Learned estimates of DFT results for known or invented materials.

Crystal	Space group	Theory	ion-clamped dielectric constant
Sr₂BiTaO₆	No. 4	ML-HSE06	4.3